Estimates, from a fitted model

Columns: ML-estimated formation enthalpy [eV/at.]; ML-estimated polycrystalline bulk modulus [GPa]; ML-estimated linear thermal expansion coefficient [10⁻⁶/K]
lanthanum indium boride (LaIn3B18): -0.17 170 6.3
osmium scandium oxide (OsScO): -1.8 220 7.4
iron ruthenium antimonide (Fe0.96Ru0.04Sb2.92) [Im-3]: -0.08 90 12.9
Na14Co3Sb3TeO18: -1.8 72 21.9
I2O7: -0.14 28 28.8
europium silicide (Eu4Si3): -0.67 44 15.5
La2NiS4: -1.9 71 14.7
CMg2TaN4: -1.0 110 8.3